Estimates for ideal, clean interfaces

1. cubic Cu (111) grown on orthorhombic PbO (100): ML-predicted r2SCAN+rVV10 (remark: this method failed a lab check: work of separation) work of separation (WoS) 0.8 J m⁻²
2. hexagonal Y₅Ge₃ (10-10) grown on orthorhombic IrSi (101): ML-predicted r2SCAN+rVV10 work of separation (WoS) 3.4 J m⁻²
3. cubic BaS (100) grown on cubic SrSe (100): ML-predicted r2SCAN+rVV10 work of separation (WoS) 1 J m⁻²
4. hexagonal Ta₃AlC₂ (0001) grown on tetragonal V₃B₂ (110): ML-predicted r2SCAN+rVV10 work of separation (WoS) 6 J m⁻²
5. orthorhombic FeP₂ (010) grown on tetragonal KAgO (101): ML-predicted r2SCAN+rVV10 work of separation (WoS) 1.2 J m⁻²
6. cubic Na (100) grown on cubic RuSi (100): ML-predicted r2SCAN+rVV10 (remark: this method failed a lab check: work of separation) work of separation (WoS) 1.5 J m⁻²
7. cubic CuS₂ (100) grown on tetragonal TiGa₃ (001): ML-predicted r2SCAN+rVV10 work of separation (WoS) 2.5 J m⁻²
8. hexagonal ScB₂ (10-11) grown on hexagonal Ho (0001): ML-predicted r2SCAN+rVV10 work of separation (WoS) 3 J m⁻²
9. cubic CaS (100) grown on monoclinic ZrSe₃ (001): ML-predicted r2SCAN+rVV10 work of separation (WoS) 0.3 J m⁻²
10. tetragonal Mo₂B (211) grown on trigonal Te (10-10): ML-predicted r2SCAN+rVV10 (remark: this method failed a lab check: work of separation) work of separation (WoS) 2.4 J m⁻²
11. YB₆ (111)/W (110) interface: ML-predicted r2SCAN+rVV10 (remark: this method has passed no lab check, and failed one on pairs that react) interfacial cleavage energy 3.8 J m⁻²
12. cubic PdGa (110) grown on monoclinic Ni₃Sn₄ (001): ML-predicted r2SCAN+rVV10 work of separation (WoS) 2.1 J m⁻²
13. cubic ZrW₂ (111) grown on cubic HfO₂ (111): ML-predicted r2SCAN+rVV10 (remark: this method failed a lab check: work of separation) work of separation (WoS) 2 J m⁻²
14. tetragonal V₃S (110) grown on hexagonal LiO (10-12): ML-predicted r2SCAN+rVV10 (remark: this method failed a lab check: work of separation) work of separation (WoS) 6.3 J m⁻²
15. P2/c InNbO4(11-1) on R-3m SrZrN2(10-14): ML-predicted r2SCAN+rVV10 work of separation (WoS) 1.9 J m⁻²
16. cubic HfO₂ (111) grown on SiC (110) (F-43m): ML-predicted r2SCAN+rVV10 work of separation (WoS) 2.2 J m⁻²
17. P63/mmc Tc(10-11) on Cmcm VB(111): ML-predicted r2SCAN+rVV10 work of separation (WoS) 5.7 J m⁻²
18. cubic Sc₃InN (110) grown on rhombohedral NaScO₂ (10-14): ML-predicted r2SCAN+rVV10 (remark: this method failed a lab check: work of separation) work of separation (WoS) 1.1 J m⁻²
19. orthorhombic PtGe₂ (010) grown on cubic Si (100): ML-predicted r2SCAN+rVV10 (remark: this method failed a lab check: work of separation) work of separation (WoS) 2.1 J m⁻²
20. O-terminated PdCoO₂ (0001)/Sc (0001) interface: ML-predicted r2SCAN+rVV10 (remark: this method has passed no lab check, and failed one on pairs that react) interfacial cleavage energy 6.6 J m⁻²
21. I4/mcm CoSn2(110) on Fm-3m BaO(100): ML-predicted r2SCAN+rVV10 (remark: this method failed a lab check: work of separation) work of separation (WoS) 0.8 J m⁻²
22. 4H SiC (10-10) grown on rhombohedral KPrTe₂ (10-14): ML-predicted r2SCAN+rVV10 work of separation (WoS) 1.1 J m⁻²
23. cubic Pt (100) grown on tetragonal Ni₂B (110): ML-predicted r2SCAN+rVV10 work of separation (WoS) 4.4 J m⁻²
24. cubic TiRu (100) grown on orthorhombic RuAs₂ (001): ML-predicted r2SCAN+rVV10 (remark: this method failed a lab check: work of separation) work of separation (WoS) 3.8 J m⁻²